Learned estimates of DFT results for known or invented materials (not first-principles results)

CaNiAl6 (Amm2, #38) by ML-DFT (r2SCAN) → plasma energy ħω_p 4.71 eV